Approximate values: calculated results with some random noise added.

Approximate HSE06 predicts the energy barrier for migration within the (0 0 1) plane for K migration by the interstitial mechanism in GaN (P63mc, wurtzite, charge +1) to be 0.92 eV.
The interfacial segregation energy relative to bulk InP for Mn in place of Al or In at the interface of In0.5Al0.5As on InP(001) (1.43×10¹⁴ per cm²), according to approximate r²SCAN, is -0.10 eV.
The table lists the approximate HSE06 E_mig for 3D diffusion for C_i diffusion in cubic red copper oxide (Pn-3m, cuprite, charge state 0) (remark: In r2SCAN the search met a form with two or more host atoms on other elements' sites, 1.3 eV under the path's top) as about 2.31 eV.
Using approximate HSE06, we find that the (0/+1) defect level below the bottom of the conduction band for C replacing B complexed with Si replacing B in h-boron nitride (P6_3/mmc) is 2.63 eV.
With exchange and correlation described by approximate r2SCAN+rVV10 with HSE06 band edges, the barrier height for holes going from the film to the substrate for the TiO2 (100) (P4_2/mnm)/rhombohedral Ba2PCl (10-14) interface is about -1.97 eV.
We consider Hf vacancy in HfSiO4 (I41/amd), for which the approximate HSE06 metastable (−1/0) defect level below the bottom of the conduction band is 5.41 eV.
Based on approximate HSE06, the pairing energy (neutral pair from neutral constituents, positive if bound) for N on O's site next to a vacancy of O in HfZrO4 (Pc, an ordered alloy) (remark: a level of N_O–v_O may be missing) is estimated at 2.71 eV.
Property: (+2/+4) defect level above the top of the valence band; system: La replacing Hf complexed with N replacing O in monoclinic ordered Hf0.5Zr0.5O2 (Pc, ordered alloy) (remark: La_Hf–N_O(+4) has rearranged away from the named sites; La_Hf–N_O(+4) may not be converged); approximate HSE06 value: about 1.52 eV.
Approximate HSE06 (−2/0) defect level below the bottom of the conduction band for B replacing Si complexed with P replacing Si in sinoite (disilicon dinitride oxide): 1.18 eV.
Property: metastable (−3/−2) defect level above the top of the valence band; system: Ge replacing La complexed with a La-site vacancy in hexagonal lanthanum sesquioxide (remark: Ge_La–v_La can rearrange into a lower defect); approximate HSE06 value: 5.01 eV.
If you need the (0/+1) defect level above the top of the valence band for Al on Zn's site next to a vacancy of Zn in wurtzite ZnO (P63mc), approximate HSE06 gives about 0.4 eV.
For the work of separation for monoclinic Pt3Si (11-1)/orthorhombic InSbS3 (001) (remark: this method failed a lab check: work of separation), the approximate r2SCAN+rVV10 value is 1.39 J/m2.
